{"compound": "Ga4Gd3SmO12", "space_group": "P-1", "method": "ML-DFT (r2SCAN)", "total (electronic + ionic) dielectric constant": 22}
{"compound": "Cs5Be5Cr5S9O6", "space_group": "Cmcm", "method": "ML-r²SCAN and HSE06", "total (electronic + ionic) dielectric constant": 8}
{"compound": "Ta2Ba4O9", "space_group": "P6_3/m", "method": "ML-DFT (r2SCAN)", "total (electronic + ionic) dielectric constant": 16}
{"compound": "Pb7Hf3BaO21", "space_group": "Pmn2_1", "method": "ML-DFT (r2SCAN)", "total (electronic + ionic) dielectric constant": 23}
{"compound": "Ca3Mg2O5", "space_group": "Immm", "method": "ML-r²SCAN+U, with HSE06's ε∞", "total (electronic + ionic) dielectric constant": 16}
{"compound": "Gd2Na21SiP3O23", "space_group": "Pc", "method": "ML-r²SCAN and HSE06", "total (electronic + ionic) dielectric constant": 9}
{"compound": "RhTeH", "space_group": "R3m", "method": "ML-HSE06+D3", "total (electronic + ionic) dielectric constant": 19}
{"compound": "HgGe2Zr2O7", "space_group": "P-1", "method": "ML-hybrid DFT (HSE06)", "total (electronic + ionic) dielectric constant": 14}
{"compound": "Ca6BiAlB6O18", "space_group": "I-4", "method": "ML-DFT (r2SCAN)", "total (electronic + ionic) dielectric constant": 16}
{"compound": "Ir8Bi8S3O21", "space_group": "Pnma", "method": "ML-r²SCAN and r²SCAN+rVV10", "total (electronic + ionic) dielectric constant": 28}
{"compound": "PbMgB2O6", "space_group": "C222_1", "method": "ML-DFT (r2SCAN)", "total (electronic + ionic) dielectric constant": 11}
{"compound": "CrHfF6·4H2O", "space_group": "P2_1/c", "method": "ML-r²SCAN+U+rVV10 and HSE06", "total (electronic + ionic) dielectric constant": 6.1}